Estimated by a model fitted to DFT

ML-r²SCAN run on ordered In₀.₅Ga₀.₅As [P4̄m2], Pd diffusing interstitially, ordered zinc-blende, 2+ charge state finished: migration barrier = 0.55 eV
surrogate HSE run on HfO₂ [Pca2₁], In diffusing interstitially, polar orthorhombic, 1+ charge state finished: migration barrier = 1.72 eV
ML-estimated HSE run on SiO2 [P3221], N migration by the interstitial mechanism, α-quartz, charge +1 finished: migration barrier = 1.81 eV
ML-predicted r²SCAN run on Ga₂O₃ [C2/m], Mo diffusing interstitially, β-phase, neutral charge state finished: migration barrier = 0.98 eV
ML-estimated r²SCAN run on ZrO₂ [P4₂/nmc], Al–vacancy pair moving on the Zr sublattice, tetragonal, 5- charge state finished: migration barrier = 2.46 eV
estimated r²SCAN run on GeO2 [P42/mnm], W migration by the interstitial mechanism, rutile, charge +2 finished: migration barrier = 1.99 eV
surrogate r²SCAN run on BeO [P63mc], Zr migration by the vacancy mechanism, wurtzite, on Be's site, paired with a vacancy of Be, charge 0 finished: migration barrier = 2.47 eV
surrogate r²SCAN run on SiC [F4̄3m], vanadium diffusing interstitially, 3C, 2+ charge state finished: migration barrier = 2.83 eV
ML-estimated r²SCAN run on ZrSiO₄ [I4₁/amd], In diffusing interstitially, zircon-type, 3+ charge state finished: migration barrier = 0.36 eV
ML-estimated r²SCAN run on LaAlO₃ [R3̄c], Zr diffusing interstitially, rhombohedral, 4+ charge state finished: migration barrier = 2.76 eV
ML-HSE run on ZnO, Mn diffusing interstitially, 1+ charge state finished: migration barrier = 0.72 eV
ML-predicted r²SCAN run on BAs [F-43m], Ti migration by the vacancy mechanism, zinc-blende, on B's site, paired with a vacancy of B, charge +2 finished: migration barrier = 3.59 eV